Task: estimate the ML-DFT-r2SCAN result for a SiNi8PtW2(100) slab (space group Cmc21).
Answer: work function 5.0 eV

Q: What does ML-DFT-r2SCAN give for Sr3Cu2Ag2As4 (space group P31m)?
A: The shear modulus is 30 GPa.

Task: estimate the ML-DFT-r2SCAN result for Zn5FeNiPdRh (space group Imm2).
Answer: plasma frequency 3.7 eV

Task: estimate the ML-r2SCAN+rVV10 with HSE06 band edges result for loellingite FeAs2(010) on a SiC(110) [F-43m] substrate.
Answer: valence offset (film less substrate) 0.6 eV

Q: What does ML-r2SCAN+rVV10 give for an ordered Sb2Se2.625S0.375(1-11) slab (space group P-1)?
A: The surface energy is 0.3 J/m2.

Task: estimate the ML-DFT-r2SCAN result for WRh4 (space group Cm) (remark: without LO-TO splitting).
Answer: highest zone-center phonon 234 cm-1

Task: estimate the ML-DFT-r2SCAN result for CoPt7N16 (space group R-3).
Answer: predicted band gap 0.0 eV

Q: What does ML-r2SCAN+rVV10 give for 2L-Nb2PdS6 (remark: this method failed a lab check)?
A: The work of separation is 0.35 J/m².

Q: What does ML-DFT-r2SCAN give for the S–Te antisite pair in Sc2TeS2 (space group Immm) (charge: 0)?
A: The energy to exchange two nearby atoms is 0.2 eV.

Q: What does ML-r2SCAN+rVV10 with HSE06 band edges give for sulfur on the phosphorus site (SP) in CuP10 (space group P-1) (remark: further charges may be stable)?
A: The transition level above valence band (0/-1) is 1.4 eV.

Q: What does ML-DFT-r2SCAN give for a Ce4N2Se3(001) slab (space group C2/c)?
A: The surface energy is 0.7 J/m2.

Q: What does ML-DFT-r2SCAN give for Hf2ZrSe (space group R-3m)?
A: The shear modulus is 54 GPa.

Q: What does an ML model of a dielectric-dependent hybrid + spin-orbit coupling give for β-AlGaO3/β-Al0.25In0.25Ga1.5O3 on β-Al1.5Ga0.5O3(−201) (remark: this method failed a lab check)?
A: The electron barrier from the first layer into the second is -0.9 eV.

Q: What does ML-DFT-r2SCAN give for a dilute Mn solute in Sn (space group I41/amd)?
A: The heat of solution from its element is 0.5 eV.

Q: What does ML-DFT-PBEsol give for Ca2Ag5Al5 (space group P-3)?
A: The bulk modulus is 74 GPa.

Q: What does ML-r2SCAN+rVV10 give for a Pt3Sn(111)/rhombohedral MoB2-type MoB2(01−12) stack (remark: this method failed a lab check)?
A: The work of separation is 3.5 J/m².

Task: estimate the ML-DFT-r2SCAN result for Rh7Al (space group Im-3m).
Answer: predicted band gap 0.0 eV

Task: estimate the ML-DFT-r2SCAN result for amorphous Ba42Zn31Si27 oxide (remark: a learned potential made the glass).
Answer: static dielectric constant 12

Q: What does ML-HSE06 + spin-orbit coupling give for an AlGaAs (Al fraction 0.3125)/In0.5Ga0.5As0.9375P0.0625 heterostructure, pseudomorphic on InP(001) (remark: this method failed a lab check)?
A: The hole barrier from the first layer into the second is 0.0 eV.

Task: estimate the ML-r2SCAN+rVV10 with HSE06 band edges result for a Pt3Sn(111)/orthorhombic perovskite-type YAlO3(010) stack.
Answer: electron barrier 4.5 eV

Q: What does ML-r2SCAN+rVV10 with HSE06 band edges give for a Fe(110)/Zr-terminated orthorhombic perovskite-type SrZrO3(010) stack?
A: The electron barrier is 1.8 eV.

Q: What does ML-r2SCAN+rVV10 with HSE06 band edges give for the TaN(110)/ML GaTe contact (remark: this method failed a lab check)?
A: The electron barrier is 0.7 eV.

Task: estimate the ML-r2SCAN+rVV10 result for non-crystalline AlSiSnOx (Al:Si:Sn = 44:43:13) (remark: a learned potential made the glass).
Answer: density 3.2 g/cm³

Task: estimate the ML-r2SCAN+rVV10 result for Ta3InSnSe7 (space group R-3m).
Answer: formation energy -0.7 eV/atom

Task: estimate the ML-r2SCAN+rVV10 with HSE06 band edges result for orthorhombic CaAg(111)/γ-Mg2GeO4(111) (remark: this method failed a lab check).
Answer: electron barrier 0.9 eV

Q: What does ML-r2SCAN+rVV10 give for Ge and S on each other's sites in GeS2 (space group P3121) (charge: 0)?
A: The energy to exchange two nearby atoms is 3.5 eV.

Q: What does ML-DD-RSH-CAM give for fluorine on the oxygen site (F_O) in V2O5 (space group Cmcm) (remark: further charges may be stable)?
A: The transition level above valence band (+1/0) is 2.5 eV.

Q: What does ML-r2SCAN+U give for MgCr3(AsO4)6 (space group P1)?
A: The formation energy is -1.5 eV/atom.

Q: What does ML-DFT-r2SCAN give for amorphous As95Al5 oxide (remark: a learned potential made the glass)?
A: The predicted gap with tail states is 3.2 eV.

Q: What does ML-r2SCAN+rVV10 give for the (10-13) surface of Sc3SiC2 (space group P63/mmc)?
A: The work function is 3.3 eV.

Task: estimate the ML-DFT-r2SCAN result for ordered LiCaSi0.5Ge0.5PbSe4 (space group Cm).
Answer: formation energy -1.1 eV/atom

Task: estimate the ML-r2SCAN+rVV10 with HSE06 band edges result for orthorhombic ZnSb(010) on a tetragonal Ba2CaWO6(112) substrate.
Answer: valence offset (film less substrate) 3.6 eV